Estimated by a model fitted to DFT

body-centered cubic Li(110)/cubic SrMg(110) junction by surrogate r2SCAN+rVV10 -> W_sep 1.01 J/m2